Approximate values: calculated results with some random noise added.

The approximate HSE06 + SOC value of the impurity segregation energy from the bulk for wide sample 7 of the Si0.5Ge0.5/amorphous Ti0.50(Si,Ge)0.50 interface with Al in place of Si at site 1 of layer 3 (surrounded by 3 Ge and 1 Si) is about -0.4 eV.
If approximate HSE06 (Ansatz, unrelaxed) is used for P-doped a-Ti0.33(Si,Ge)0.67/Si0.5Ge0.5 contact sample 3 (dopant on Si site 1, plane 3, coordination: 1 Ge + 3 Si), the resulting impurity segregation energy from the bulk is -0.77 eV.
We report the approximate r²SCAN (VASP, relaxed) impurity segregation energy from the bulk for the gallium impurity neighbouring 4 Ge in a cavity of the amorphous Ti0.50Ge0.50 overlayer at its contact with the germanium substrate (site 1 of sample 4) as about 0.55 eV.
For the impurity segregation energy from the bulk for Sb for Ge in plane 1 (site 4, with 2 Ti, 2 Ge and 1 Si as neighbours) at a contact of amorphous Ti0.33(Si,Ge)0.67 on Si0.5Ge0.5, sample 2, the approximate HSE06 + SOC value is about -1.15 eV.
Estimated impurity segregation energy from the bulk for Al substituting for Si in the amorphous Ti0.50(Si,Ge)0.50 film of a contact to Si0.5Ge0.5 (sample 7, site 11, 7 Ti and 2 Si neighbors) (approximate HSE06 + SOC): about -0.47 eV.
For Si0.5Ge0.5 contacted by an amorphous Ti0.50(Si,Ge)0.50 film incorporating arsenic on silicon site 2 (adjacent to 1 Ti, 2 Ge and 2 Si, sample 15), we find the approximate HSE06 + SOC impurity segregation energy from the bulk to be about -0.98 eV.
Method: approximate r²SCAN (Ansatz, on VASP's structure); property: impurity segregation energy from the bulk; structure: the Ga_Ge substitutional defect with 1 Ti, 2 Ge and 1 Si nearest neighbors at site 3 in plane 1 of Si0.5Ge0.5/a-Ti0.33(Si,Ge)0.67 interface sample 2; value: -0.33 eV.
The predicted impurity segregation energy from the bulk for B substituting for Si in plane 3 (site 1, 4 Si neighbors) at the a-Ti0.50Si0.50/Si interface, sample 5, using approximate r²SCAN (Ansatz, on VASP's structure, k points: 4), is -1.0 eV.
As for P-doped a-Ni0.50(Si,Ge)0.50/Si0.5Ge0.5 contact sample 4 (dopant on Si site 1, plane 2, coordination: 3 Ge + 1 Si), the impurity segregation energy from the bulk with approximate r²SCAN (Ansatz, unrelaxed, cells: 2, k points: 3) comes out at -1.2 eV.
Within the approximate r²SCAN (VASP, relaxed, k points: 4, spin orbit: False) approximation, the impurity segregation energy from the bulk for Sn-doped a-Ti0.33(Si,Ge)0.67/Si0.5Ge0.5 contact sample 4 (dopant on Si site 2, plane 3, coordination: 1 Ge + 3 Si) takes the value about -0.10 eV.
When Se for Si in the film (site 3, with 4 Ti and 1 Si as neighbours) at a contact of amorphous Ti0.50Si0.50 on Si, sample 10 is treated with approximate r²SCAN (VASP, relaxed), the impurity segregation energy from the bulk is about -2.3 eV.
According to approximate r²SCAN (VASP, relaxed), the impurity segregation energy from the bulk for Sb substituting for Si in plane 3 (site 4, 4 Si neighbors) at the a-Ti0.62Si0.38/Si interface, sample 2 equals -0.7 eV.
Next is B substituting for Si in plane 3 (site 1, 4 Si neighbors) at the a-Ti0.50Si0.50/Si interface, sample 23, where approximate r²SCAN (Ansatz, unrelaxed) puts the impurity segregation energy from the bulk at -0.4 eV.
The approximate HSE06 + SOC prediction for the impurity segregation energy from the bulk of sample 2 of the Si0.5Ge0.5/amorphous Ti0.62(Si,Ge)0.38 junction with Si replaced by Sb at site 3 of plane 2 (neighbour shell of 1 Ti, 2 Ge and 2 Si) is -1.52 eV.
This section concerns wide sample 3 of the contact of amorphous Ti0.50(Si,Ge)0.50 on Si0.5Ge0.5 with Ge replaced by S at plane 5, site 8 (1 Ge and 3 Si neighbours), whose impurity segregation energy from the bulk in approximate r²SCAN (VASP, relaxed) is -0.75 eV.
Within the approximate r²SCAN (Ansatz, unrelaxed) approximation, the impurity segregation energy from the bulk for As substituting for Ge in the amorphous layer at the Ti0.33(Si,Ge)0.67/Si0.5Ge0.5 interface (site 5, coordinated by 5 Ti, 1 Ge and 1 Si, sample 2) takes the value -0.71 eV.
